Surrogate-model predictions

Calculations on osmium(10-10) on bismuth metasilicate (110) with ML-estimated r²SCAN+rVV10 (remark: this method failed a lab check: work of separation) yield a work of separation W_sep of 1.89 J m⁻². Calculations on V2GaC(0001) on aluminum diboride (0001) with ML-estimated r²SCAN+rVV10 yield a work of separation W_sep of 6.37 J m⁻². With ML-estimated r²SCAN+rVV10, we obtain for Fm-3m ScS(100) on P42/ncm AuBr(001) (remark: this method failed a lab check: work of separation) a work of separation W_sep of 0.5 J m⁻². With ML-estimated r²SCAN+rVV10, we obtain for YZn(100) on nickel germanide (001) a work of separation W_sep of 3.07 J m⁻².